Surrogate-model predictions

| crystal | method | remark | work of separation [J/m²] |
|---|---|---|---|
| Sr (111) on an α-cristobalite-type SiO2 (101) substrate | ML-estimated r2SCAN+rVV10 | this method failed a lab check: a work of adhesion's change between two substrates | 0.3 |
| LaCuO3 (01-12) (R-3c) on SrRuO3 (010) (Pnma) | ML-estimated r2SCAN+rVV10 | - | 3.5 |
| Ti3SiC2 (10-12) (P63/mmc) on Cu2CdSnTe4 (001) (I-42m) | ML-estimated r2SCAN+rVV10 | this method failed a lab check: work of separation | 1.2 |
| Sb2Se3 (101) (Pnma) on Ge (110) (Fd-3m) | ML-estimated r2SCAN+rVV10 | - | 0.7 |